Calculated results with some random noise added

Task: estimate the approximate HSE06 result for substitutional Sn on the Hf site adjacent to an O vacancy in monoclinic HfO2.
Answer: binding energy (positive if they attract) (Sn_Hf(-2) + v_O(0) → Sn_Hf–v_O(-2)) 1.43 eV

Task: estimate the approximate HSE06 result for substitutional B on the C site adjacent to a C vacancy in zinc-blende SiC.
Answer: binding energy (positive if they attract) (B_C(-1) + v_C(0) → B_C–v_C(-1)) 0.39 eV

Q: What does approximate HSE06 give for substitutional S on the As site adjacent to a Ga vacancy in CuAu-I ordered InGaAs2 [P-4m2] (an ordered alloy) (remark: S_As–v_Ga(0) may not be converged; v_Ga can rearrange into a lower defect)?
A: The binding energy (positive if they attract) (S_As(+1) + v_Ga(-1) → S_As–v_Ga(0)) is 0.18 eV.

Q: What does approximate HSE06 give for substitutional La on the Hf site adjacent to substitutional Si on the Hf site in HfZrO4 [Pc] (an ordered alloy)?
A: The binding energy (positive if they attract) (La_Hf(-1) + Si_Hf(+1) → La_Hf–Si_Hf(0)) is 0.68 eV.

Task: estimate the approximate HSE06 result for Ca on Al's site next to Zr on Al's site in alpha-Al2O3 [R-3c].
Answer: binding energy (positive if they attract) (between neutral defects) 6.08 eV

Task: estimate the approximate HSE06 result for substitutional S on the N site adjacent to substitutional Ti on the Al site in wurtzite AlN [P63mc].
Answer: binding energy (positive if they attract) (between neutral defects) 1.61 eV

Q: What does approximate HSE06 give for a Sb-vacancy complex in Ge-I?
A: The binding energy (positive if they attract) (Sb_Ge(+1) + v_Ge(-1) → Sb_Ge–v_Ge(0)) is 0.73 eV.

Task: estimate the approximate HSE06 result for substitutional N on the O site adjacent to substitutional Zn on the Ga site in beta-Ga2O3 [C2/m] (remark: N_O–Zn_Ga(+1) is lower with its parts further apart; N_O–Zn_Ga(+1) has rearranged away from the named sites; the host may rearrange around N_O–Zn_Ga(+1)).
Answer: binding energy (positive if they attract) (N_O(+2) + Zn_Ga(-1) → N_O–Zn_Ga(+1)) 1.18 eV

Q: What does approximate HSE06 give for substitutional As on the N site adjacent to a Ga vacancy in wurtzite GaN (remark: As_N–v_Ga can rearrange into a lower defect)?
A: The binding energy (positive if they attract) (As_N(0) + v_Ga(-3) → As_N–v_Ga(-3)) is 2.32 eV.

Task: estimate the approximate HSE06 result for Ge on Si's site next to a vacancy of Si in diamond cubic Si [Fd-3m] (remark: the host may rearrange around Ge_Si–v_Si(-2); the host may rearrange around v_Si(-2)).
Answer: binding energy (positive if they attract) (Ge_Si(0) + v_Si(-2) → Ge_Si–v_Si(-2)) 0.49 eV

Q: What does approximate HSE06 give for an interstitial H atom adjacent to an interstitial H atom in hafnon (HfSiO4)?
A: The binding energy (positive if they attract) (between neutral defects) is 4.22 eV.

Task: estimate the approximate HSE06 result for substitutional Al on the Si site adjacent to substitutional C on the Si site in alpha-quartz SiO2.
Answer: binding energy (positive if they attract) (Fermi level at mid-gap) 0.23 eV